Machine-learning estimates, not calculations

ML-estimated HSE06 gives Be on Al's site next to interstitial F in alpha-Al2O3 [R-3c] an association energy (Be_Al′ + F_i′ ⇌ (Be_Al-F_i)′′, energy released on pairing) of -0.24 eV.
ML-predicted HSE06 gives a Li interstitial next to a Ge substitutional on Zn (Li_i–Ge_Zn) in zincite (ZnO) an association energy (Fermi energy at mid-gap, energy released on pairing) of -0.97 eV.
ML-predicted HSE06 gives a Cr interstitial next to a Mg substitutional on Ge (Cr_i–Mg_Ge) in zinc-blende Si0.5Ge0.5 [F-43m] (ordered alloy structure) an association energy (neutral pair from neutral constituents, energy released on pairing) of 2.36 eV.
ML-predicted HSE06 gives a Be interstitial next to a Ge substitutional on Ga (Be_i–Ge_Ga) in wurtzite GaN an association energy (Ge_Ga^{•} + Be_i^{••} ⇌ (Ge_Ga-Be_i)^{•••}, energy released on pairing) of -1.04 eV.
ML-predicted HSE06 predicts that a Se substitutional on S next to a C substitutional on S (Se_S–C_S) in tungstenite (WS2) [P63/mmc] has an association energy (Fermi energy at the valence band edge, energy released on pairing) of 0.07 eV.
ML-predicted HSE06 gives Ag on C's site next to Cr on C's site in C [Fd-3m] an association energy (neutral pair from neutral constituents, energy released on pairing) of 5.92 eV.
ML-estimated HSE06 gives As on Zr's site next to C on O's site in monoclinic ZrO2 [P21/c] an association energy (As_Zr^{•} + C_O′′ ⇌ (As_Zr-C_O)′, energy released on pairing) of 2.46 eV.
surrogate HSE06 predicts that a Co interstitial next to a Na substitutional on Zn (Co_i–Na_Zn) in sphalerite (ZnS) has an association energy (Na_Zn′ + Co_i^{••} ⇌ (Na_Zn-Co_i)^{•}, energy released on pairing) of 1.19 eV.
ML-predicted HSE06 predicts that a F interstitial next to a Ta substitutional on Sc (F_i–Ta_Sc) in cubic Sc2O3 has an association energy (Ta_Sc^{••} + F_i^{×} ⇌ (Ta_Sc-F_i)^{••}, energy released on pairing) of -0.03 eV.
ML-predicted HSE06 gives a Ta substitutional on Si next to an Al substitutional on Si (Ta_Si–Al_Si) in β-Si3N4 [P63/m] an association energy (neutral pair from neutral constituents, energy released on pairing) of 3.88 eV.
ML-predicted HSE06 predicts that a Mn interstitial next to a Zr substitutional on In (Mn_i–Zr_In) in bixbyite In2O3 has an association energy (Zr_In^{•} + Mn_i^{•} ⇌ (Zr_In-Mn_i)^{••}, energy released on pairing) of -0.28 eV.
ML-predicted HSE06 predicts that La on Ga's site next to Sc on Ga's site in beta-Ga2O3 [C2/m] has an association energy (neutral pair from neutral constituents, energy released on pairing) of 0.08 eV.
ML-estimated HSE06 gives substitutional Sn next to substitutional Pd (Sn_Si–Pd_Si) in Si-I an association energy (Pd_Si^{••} + Sn_Si^{×} ⇌ (Pd_Si-Sn_Si)^{••}, energy released on pairing) of 0.24 eV.
ML-estimated HSE06 predicts that a Sc substitutional on Ti next to a S substitutional on O (Sc_Ti–S_O) in rutile TiO2 [P42/mnm] has an association energy (S_O^{••••••} + Sc_Ti′ ⇌ (S_O-Sc_Ti)^{•••••}, energy released on pairing) of 0.52 eV.
ML-predicted HSE06 predicts that a F interstitial next to a Re substitutional on W (F_i–Re_W) in 2H-WSe2 has an association energy (neutral pair from neutral constituents, energy released on pairing) of 1.44 eV.
ML-predicted HSE06 predicts that a Mn interstitial next to a Sc substitutional on Ce (Mn_i–Sc_Ce) in ceria (CeO2) has an association energy (Sc_Ce′ + Mn_i^{•••••} ⇌ (Sc_Ce-Mn_i)^{••••}, energy released on pairing) of 1.77 eV.
ML-estimated HSE06 predicts that a Mn interstitial next to a Se substitutional on C (Mn_i–Se_C) in 3C-SiC has an association energy (Se_C^{••} + Mn_i^{•} ⇌ (Se_C-Mn_i)^{•••}, energy released on pairing) of -0.98 eV.
estimated HSE06 gives a Cu interstitial next to a W substitutional on Ga (Cu_i–W_Ga) in zinc-blende GaAs [F-43m] an association energy (Fermi energy at mid-gap, energy released on pairing) of 0.13 eV.
estimated HSE06 predicts that a Nb substitutional on Hf next to an In substitutional on Hf (Nb_Hf–In_Hf) in m-HfO2 has an association energy (In_Hf^{×} + Nb_Hf^{•} ⇌ (In_Hf-Nb_Hf)^{•}, energy released on pairing) of 0.12 eV.
surrogate HSE06 predicts that an Y substitutional on Hf next to an In substitutional on Hf (Y_Hf–In_Hf) in monoclinic ordered Hf0.5Zr0.5O2 [Pc] (ordered alloy structure) has an association energy (In_Hf′ + Y_Hf′ ⇌ (In_Hf-Y_Hf)′′, energy released on pairing) of -0.15 eV.
ML-predicted HSE06 gives a vacant Te site next to a Sn substitutional on Cd (Va_Te–Sn_Cd) in sphalerite-type CdTe an association energy (Fermi energy at the conduction band edge, energy released on pairing) of 0.88 eV.
ML-predicted HSE06 gives an O substitutional on F next to a C substitutional on Ca (O_F–C_Ca) in cubic CaF2 [Fm-3m] an association energy (C_Ca^{••} + O_F′ ⇌ (C_Ca-O_F)^{•}, energy released on pairing) of 3.09 eV.
ML-estimated HSE06 gives a Be interstitial next to an In substitutional on Zn (Be_i–In_Zn) in cubic ZnTe an association energy (In_Zn^{•} + Be_i^{×} ⇌ (In_Zn-Be_i)^{•}, energy released on pairing) of 0.22 eV.
ML-predicted HSE06 gives a vacant Be site next to a C substitutional on O (Va_Be–C_O) in alpha-BeO an association energy (C_O^{••} + Va_Be^{×} ⇌ (C_O-Va_Be)^{••}, energy released on pairing) of 6.14 eV.